Formula & Theory & Remark & n-type Schottky barrier [eV] \\
\hline
monolayer GeSe supported on NbN(100) & ML-r2SCAN+rVV10 with HSE06 band edges & this method failed a lab check & 0.5 \\
monolayer HfSe$_2$ supported on Cu(100) & ML-r2SCAN+rVV10 with HSE06 band edges & this method failed a lab check & 0.2 \\
monolayer MoTe$_2$ supported on Ag(111) & ML-r2SCAN+rVV10 with HSE06 band edges & this method failed a lab check & 0.4 \\
monolayer GaSe supported on W(111) & ML-r2SCAN+rVV10 with HSE06 band edges & this method failed a lab check & 1.6 \\
monolayer Bi$_2$Se$_3$ supported on NiSi$_2$(110) & ML-r2SCAN+rVV10 with HSE06 band edges & this method failed a lab check & -0.7 \\
monolayer PtS$_2$ supported on Ag(110) & ML-r2SCAN+rVV10 with HSE06 band edges & this method failed a lab check & 0.8 \\
monolayer GaTe supported on Pd(111) & ML-r2SCAN+rVV10 with HSE06 band edges & this method failed a lab check & 1.0 \\
monolayer ZrSe$_2$ supported on Ir(111) & ML-r2SCAN+rVV10 with HSE06 band edges & this method failed a lab check & 0.5 \\
monolayer MoSSe (Se side down) supported on Hf(0001) & ML-r2SCAN+rVV10 with HSE06 band edges & this method failed a lab check & 0.8 \\
monolayer TiS3 on Ga(010) & ML-r2SCAN+rVV10 with HSE06 band edges & this method failed a lab check & 0.2 \\
monolayer PtSe2 on AuIn2(111) & ML-r2SCAN+rVV10 with HSE06 band edges & this method failed a lab check & 0.8 \\
monolayer SnO supported on Mg(0001) & ML-r2SCAN+rVV10 with HSE06 band edges & this method failed a lab check & 1.5 \\
monolayer GaS on TaC(100) & ML-r2SCAN+rVV10 with HSE06 band edges & this method failed a lab check & 0.3 \\
monolayer WSSe (S side down) supported on PtTe & ML-r2SCAN+rVV10 with HSE06 band edges & this method failed a lab check & 0.8 \\
monolayer HfSe$_2$ supported on NbSe$_2$ & ML-r2SCAN+rVV10 with HSE06 band edges & this method failed a lab check & 0.9 \\
monolayer α-In$_2$Se$_3$ (tetrahedral In down) supported on Sb(0001) & ML-r2SCAN+rVV10 with HSE06 band edges & this method failed a lab check & 0.4 \\
monolayer Bi$_2$Te$_3$ supported on Sn(101) & ML-r2SCAN+rVV10 with HSE06 band edges & this method failed a lab check & -0.7 \\
monolayer MoSe$_2$ supported on TiS$_2$ & ML-r2SCAN+rVV10 with HSE06 band edges & this method failed a lab check & 1.7 \\
monolayer WSe$_2$ supported on Mo(110) & ML-r2SCAN+rVV10 with HSE06 band edges & this method failed a lab check & 0.7 \\
monolayer InSe supported on Rh(110) & ML-r2SCAN+rVV10 with HSE06 band edges & this method failed a lab check & 0.7 \\
monolayer InSe supported on W(111) & ML-r2SCAN+rVV10 with HSE06 band edges & this method failed a lab check & 1.0 \\
monolayer HfS$_2$ supported on Re(0001) & ML-r2SCAN+rVV10 with HSE06 band edges & this method failed a lab check & 0.3 \\
monolayer h-BN supported on PtTe & ML-r2SCAN+rVV10 with HSE06 band edges & this method failed a lab check & 3.6 \\
monolayer arsenene supported on NiSi$_2$(110) & ML-r2SCAN+rVV10 with HSE06 band edges & this method failed a lab check & 0.7 \\
monolayer HfS2 on Cu(111) & ML-r2SCAN+rVV10 with HSE06 band edges & this method failed a lab check & 0.3 \\
monolayer MoSSe (S side down) supported on CoSi$_2$(111) & ML-r2SCAN+rVV10 with HSE06 band edges & this method failed a lab check & 0.8 \\
monolayer SnSe$_2$ supported on RuO$_2$(110) & ML-r2SCAN+rVV10 with HSE06 band edges & this method failed a lab check & 0.4 \\
monolayer ZrS3 on TaS2 & ML-r2SCAN+rVV10 with HSE06 band edges & this method failed a lab check & 1.4 \\
monolayer α-In$_2$Se$_3$ (octahedral In down) supported on ZrSiS & ML-r2SCAN+rVV10 with HSE06 band edges & this method failed a lab check & -0.2 \\
monolayer ZrS3 on PdTe2 & ML-r2SCAN+rVV10 with HSE06 band edges & this method failed a lab check & 0.2 \\
monolayer HfS2 on ZrSiSe & ML-r2SCAN+rVV10 with HSE06 band edges & this method failed a lab check & 0.3 \\
monolayer MoTe$_2$ supported on TaS$_2$ & ML-r2SCAN+rVV10 with HSE06 band edges & this method failed a lab check & 1.4 \\